Machine-learning estimates, not calculations

1. Im-3m W(111) deposited on R-3m KErS2(0001): ML-estimated r2SCAN+rVV10 (remark: this method failed a lab check: work of separation) work of separation W_sep 0.45 J m⁻²
2. P6_3/mmc Nb2AlC(0001) deposited on Pm-3m TmTl(110): ML-estimated r2SCAN+rVV10 work of separation W_sep 3.15 J m⁻²
3. Cmm2 V2MoO8(010) deposited on C2/c NdNbO4(010): ML-estimated r2SCAN+rVV10 work of separation W_sep 1.44 J m⁻²
4. Pm-3m LaSn3(100) deposited on P6_3/mmc NiSb(0001): ML-estimated r2SCAN+rVV10 work of separation W_sep 2.68 J m⁻²
5. R-3m Y2C(0001) deposited on P6/mmm ScB2(0001): ML-estimated r2SCAN+rVV10 work of separation W_sep 4.59 J m⁻²
6. Fm-3m Rh(111) deposited on F-43m AlAs(111)A: ML-estimated r2SCAN+rVV10 (remark: this method failed a lab check: work of separation) work of separation W_sep 2.71 J m⁻²
7. Pm-3n Mo3Si(110) on P213 PtAl(110): ML-estimated r2SCAN+rVV10 work of separation W_sep 4.8 J m⁻²
8. Pnma FeB(210) on Fm-3m Ir(100): ML-estimated r2SCAN+rVV10 work of separation W_sep 4.9 J m⁻²
9. P4/mmm TiAl(001) deposited on P6_3/mmc SrCuAs(0001): ML-estimated r2SCAN+rVV10 (remark: this method failed a lab check: work of separation) work of separation W_sep 0.96 J m⁻²
10. P4_2/nmc HfO2(001) deposited on I4_1/amd Mg2NF(001): ML-estimated r2SCAN+rVV10 work of separation W_sep 0.92 J m⁻²
11. Fm-3m Co2FeAl(100) deposited on Pm-3m KMgH3(100): ML-estimated r2SCAN+rVV10 (remark: this method failed a lab check: work of separation) work of separation W_sep 0.64 J m⁻²
12. Pm-3m MgAu(110) on I-42d CuGaS2(110): ML-estimated r2SCAN+rVV10 (remark: this method failed a lab check: work of separation) work of separation W_sep 0.99 J m⁻²
13. Im-3m Mo(100) deposited on Fm-3m TbN(100): ML-estimated r2SCAN+rVV10 (remark: this method failed a lab check: work of separation) work of separation W_sep 2.79 J m⁻²
14. P6_3/mmc InGaO3(11-20) deposited on P-4m2 InGaP2(100) [zincblende (110)]: ML-estimated r2SCAN+rVV10 work of separation W_sep 1.18 J m⁻²
15. Ta(110)/C(0001) (graphite type): ML-estimated r2SCAN+rVV10 (remark: this method failed its lab check) work of separation W_sep 1.18 J m⁻²
16. Fm-3m NdS(100) on Fm-3m LaS(100): ML-estimated r2SCAN+rVV10 work of separation W_sep 1.64 J m⁻²
17. Pnma Ru2Si(001) on R-3m RbHoSe2(10-11): ML-estimated r2SCAN+rVV10 (remark: this method failed a lab check: work of separation) work of separation W_sep 1.09 J m⁻²
18. Pnnm Pd2B(101) deposited on P-6m2 TaN(10-10): ML-estimated r2SCAN+rVV10 work of separation W_sep 1.54 J m⁻²
19. Fm-3m CoO(100) on F-43m AlSb(110): ML-estimated r2SCAN+rVV10 work of separation W_sep 0.82 J m⁻²
20. F-43m TiPtGe(100) on P63/mmc SrCuAs(10-10): ML-estimated r2SCAN+rVV10 work of separation W_sep 1.61 J m⁻²
21. Fm-3m La(111) deposited on R-3 TiNb3O6(10-11): ML-estimated r2SCAN+rVV10 (remark: this method failed a lab check: work of separation) work of separation W_sep 2.04 J m⁻²
22. Cmcm FeAl6(001) deposited on Fm-3m CoSi2(111): ML-estimated r2SCAN+rVV10 work of separation W_sep 2.82 J m⁻²
23. Fm-3m RbBr(110) deposited on Pm-3m KZnF3(100): ML-estimated r2SCAN+rVV10 work of separation W_sep 0.52 J m⁻²
24. Fm-3m Th(100) deposited on C2/m MgV2O6(001): ML-estimated r2SCAN+rVV10 (remark: this method failed a lab check: work of separation) work of separation W_sep 3 J m⁻²
25. P6/mmm VB2(10-12) on I4/mmm Gd2BiO2(001): ML-estimated r2SCAN+rVV10 work of separation W_sep 2.74 J m⁻²
26. I-4 Zr3Te(110) deposited on I4_1/amd YSi2(001): ML-estimated r2SCAN+rVV10 work of separation W_sep 3.68 J m⁻²
27. Cmcm TaB(010) deposited on R-3m YOF(0001): ML-estimated r2SCAN+rVV10 (remark: this method failed a lab check: work of separation) work of separation W_sep 1.25 J m⁻²
28. R-3m Bi(0001) deposited on I-42d CuAlS2(110): ML-estimated r2SCAN+rVV10 (remark: this method failed a lab check: work of separation) work of separation W_sep 0.35 J m⁻²
29. Fm-3m HfC(100) deposited on Cmcm LaRh(010): ML-estimated r2SCAN+rVV10 work of separation W_sep 1.65 J m⁻²
30. I-4 Zr3Te(110) deposited on Cmc2_1 Bi2SiO5(100): ML-estimated r2SCAN+rVV10 (remark: this method failed a lab check: work of separation) work of separation W_sep 4.96 J m⁻²
31. F-43m SiC(100) deposited on Pnnm OsP2(101): ML-estimated r2SCAN+rVV10 work of separation W_sep 3.95 J m⁻²
32. Pm-3m HoRh(110) on R-3m KNdTe2(0001): ML-estimated r2SCAN+rVV10 (remark: this method failed a lab check: work of separation) work of separation W_sep 0.31 J m⁻²